Surrogate-model predictions

cubic calcium(111)/cubic V3Sn(100)
functional: ML-predicted r2SCAN+rVV10
ideal work of separation: 2.1 J m⁻²

cubic xenon(100)/rhombohedral boron(10-11)
functional: ML-predicted r2SCAN+rVV10
ideal work of separation: 0.27 J m⁻²

body-centered cubic lithium(100)/hexagonal zirconium diboride (11-20)
functional: ML-predicted r2SCAN+rVV10
ideal work of separation: 2.35 J m⁻²

P6/mmm VB2(10-12) on P63/mmc InGaO3(11-20)
functional: ML-predicted r2SCAN+rVV10
remark: this method failed a lab check: work of separation
ideal work of separation: 2.58 J m⁻²

cubic iridium(100)/cubic Laves phase NdMg2(100)
functional: ML-predicted r2SCAN+rVV10
ideal work of separation: 4.38 J m⁻²

trigonal tantalum hemicarbide (0001)/cubic hafnium carbide (100)
functional: ML-predicted r2SCAN+rVV10
ideal work of separation: 3.63 J m⁻²

P6/mmm ZrB2(0001) on P4/mbm Hf3Si2(110)
functional: ML-predicted r2SCAN+rVV10
ideal work of separation: 6.57 J m⁻²

nickel(001) deposited on Ta-terminated ditantalum nitride (10−11)
functional: ML-predicted r2SCAN+rVV10
remark: this method has passed no lab check, and failed one on pairs that react
ideal work of separation: 5.17 J m⁻²

Pm-3m FeNi3(110) on Fm-3m LaTe(100)
functional: ML-predicted r2SCAN+rVV10
ideal work of separation: 2.19 J m⁻²

C2/m TaAs2(20-1) on C2/m Ga2O3(100)
functional: ML-predicted r2SCAN+rVV10
remark: this method failed a lab check: work of separation
ideal work of separation: 0.38 J m⁻²

body-centered cubic tungsten(110)/polar orthorhombic zirconia(100)
functional: ML-predicted r2SCAN+rVV10
remark: this method failed a lab check: work of separation
ideal work of separation: 2.12 J m⁻²

cubic cobalt monosilicide (111)/cubic vanadium dihydride (111)
functional: ML-predicted r2SCAN+rVV10
ideal work of separation: 3.29 J m⁻²

3R-CuCrO2(1-102)/tetragonal InGaSb2(100) [zincblende (110)]
functional: ML-predicted r2SCAN+rVV10
ideal work of separation: 0.6 J m⁻²

hexagonal BaAgP(0001)/tetragonal lanthanum copper oxyselenide (100)
functional: ML-predicted r2SCAN+rVV10
ideal work of separation: 0.84 J m⁻²

trigonal titanium diselenide (0001)/t-HfO2(001)
functional: ML-predicted r2SCAN+rVV10
remark: this method failed a lab check: work of separation
ideal work of separation: 0.32 J m⁻²

Fm-3m Pb(111) on Fd-3m Bi2Ir2O7(111)
functional: ML-predicted r2SCAN+rVV10
ideal work of separation: 1.46 J m⁻²

tetragonal copper indium diselenide (103)/tetragonal copper cadmium tin sulfide (103)
functional: ML-predicted r2SCAN+rVV10
ideal work of separation: 1.34 J m⁻²

orthorhombic Y4C5(010)/tetragonal Nb5Se4(110)
functional: ML-predicted r2SCAN+rVV10
ideal work of separation: 2.01 J m⁻²

tetragonal Cr5B3(112)/CsCl-type VTc(111)
functional: ML-predicted r2SCAN+rVV10
ideal work of separation: 5.39 J m⁻²

anti-ThCr2Si2-type Gd2BiO2(001)/hexagonal cobalt(10-10)
functional: ML-predicted r2SCAN+rVV10
ideal work of separation: 2.97 J m⁻²

orthorhombic calcium bromide (010)/tetragonal lead tetrafluoride (001)
functional: ML-predicted r2SCAN+rVV10
ideal work of separation: 0.56 J m⁻²

hexagonal vanadium aluminum carbide (0001)/hexagonal Pd2Ge(11-21)
functional: ML-predicted r2SCAN+rVV10
ideal work of separation: 4.3 J m⁻²

fluorite-type PtIn2(110)/cubic LaRh2(110)
functional: ML-predicted r2SCAN+rVV10
ideal work of separation: 2.46 J m⁻²

cubic YZn(111)/cubic BaMoO3(111)
functional: ML-predicted r2SCAN+rVV10
ideal work of separation: 2.92 J m⁻²